# Neural-network predictions for materials that may not exist (not first-principles results)

Calculations on TlSbOCl4 [C2/m] with ML-r²SCAN+rVV10 yield a cell volume per atom of 25 Å³/atom.

With ML-r2SCAN meta-GGA, we obtain for La3Ga7SnIr5 [P63mc, no. 186] a cell volume per atom of 19 Å³/atom.

With ML-r2SCAN meta-GGA, we obtain for YScPdAg [P4mm, no. 99] a cell volume per atom of 21 Å³/atom.

With ML-HSEsol, we obtain for LiMgAlTe3As6 [P21] a cell volume per atom of 27 Å³/atom.

With ML-r2SCAN meta-GGA, we obtain for Hf3Co3P2Ru6C [P4mm, no. 99] a cell volume per atom of 13 Å³/atom.

Calculations on Zn4Pt5Al [P4/mmm, no. 123] with ML-r2SCAN meta-GGA yield a cell volume per atom of 14 Å³/atom.

With ML-r2SCAN meta-GGA, we obtain for Sr4GeSb [Pnma, no. 62] a cell volume per atom of 37 Å³/atom.

Calculations on Au3As2Te6 [Cm, no. 8] with ML-rev-vdW-DF2 yield a cell volume per atom of 27 Å³/atom.